# Estimates from a network trained on simulations for known or invented materials (not simulated directly)

Crystal  Space group  Case  Theory  Remark  Result
RbMoS3Br  P21/m  -  ML-r²SCAN  -  rigidity modulus 8.3 GPa
TlMnFe2Cl8  P1  -  ML-r²SCAN+U+rVV10  -  effective mass of electrons 14.4 m0
HfO₂ (111) (baddeleyite structure) covered by Co (0001)  -  -  ML-r²SCAN+rVV10 with HSE06 band edges  -  barrier height ΦBn 1.90 eV
ZnTiO₃  R-3  (01-12) facet  ML-r²SCAN  -  ionization potential 6.80 eV
HgNb₂Se₄  C2/m  -  ML-r²SCAN  -  ħω_p 2.46 eV
P3121 Te(10-10) on R-3m KSmS2(0001)  -  -  ML-r²SCAN+rVV10  this method failed a lab check  work of interfacial separation 0.30 J/m^2
ZrPtGe (100)/AgYTe₂ (001) contact  -  -  ML-r²SCAN+rVV10 with HSE06 band edges  this method failed a lab check  barrier height ΦBn 0.34 eV
SnMo₂O₈  P-31c  -  ML-r²SCAN+rVV10  -  bulk elastic modulus 34.4 GPa
BaCuAg₂O₄  P4/mmm  (100) facet  ML-r²SCAN  -  work function Φ 5.12 eV
NaPbAt3  Imm2  -  ML-r²SCAN+rVV10  -  hole effective mass 0.63 m0
PtGe (001) on a Ca₂Si (100) substrate  -  -  ML-r²SCAN+rVV10  this method failed a lab check  work of interfacial separation 2.04 J/m^2
film of Ag₃Sb on ZnTe (001)  -  -  ML-r²SCAN with HSE06 band edges  this method failed a lab check  barrier height ΦBn 1.35 eV
HfSn3O8  Cmmm  -  ML-r²SCAN  -  predicted bandgap 2.45 eV
film of HfAl₃ on α-Ga₂O₃ (11-20)  -  -  ML-r²SCAN with HSE06 band edges  this method failed a lab check  barrier height ΦBn 0.01 eV
Mn₂FeAs₃  P-3m1  (01-12) facet  an ML model of the study of adsorption in HSE06+D4 (starting from r²SCAN's structures)  -  H adsorption energy (HSE06+D4) -0.20 eV
ZrAuTe₂  Cm  -  ML-r²SCAN+rVV10  -  predicted bandgap 0.00 eV